Predictions of a model fitted to DFT for materials that may not exist (not first-principles results)

[ML-r2SCAN] V5Ge3B(11-22) (P6_3/mcm, No. 193): work function = 4.40 eV